{"compound": "Ni3Sb/ZnO(0001) metal-semiconductor junction", "method": "ML-r²SCAN with HSE06 band edges", "remark": "this method failed a lab check", "n-type Schottky barrier height [eV]": -0.19}
{"compound": "GdB2/GaN(000-1) metal-semiconductor junction", "method": "ML-r²SCAN with HSE06 band edges", "remark": "this method failed a lab check; 4f levels left out", "n-type Schottky barrier height [eV]": -0.10}